BL SnY2Te4 / ML-r2SCAN+rVV10 (remark: this method failed a lab check) / work of separation W_sep: 0.286 J/m²
BL AuBr / ML-r2SCAN+rVV10 (remark: this method failed a lab check) / work of separation W_sep: 0.255 J/m²
bilayer MnTe2 / ML-r2SCAN+rVV10 (remark: this method failed a lab check) / work of separation W_sep: 0.384 J/m²
BL AgIO3 / ML-r2SCAN+rVV10 (remark: this method failed a lab check) / work of separation W_sep: 0.739 J/m²
BL MgBi2Se6 / ML-r2SCAN+rVV10 (remark: this method failed a lab check) / work of separation W_sep: 0.315 J/m²
BL CrTe2 / ML-r2SCAN+rVV10 (remark: this method failed a lab check) / work of separation W_sep: 0.509 J/m²
BL AgBiP2Se6 / ML-r2SCAN+rVV10 (remark: this method failed a lab check) / work of separation W_sep: 0.262 J/m²
bilayer NbBr2 / ML-r2SCAN+rVV10 (remark: this method failed a lab check) / work of separation W_sep: 0.231 J/m²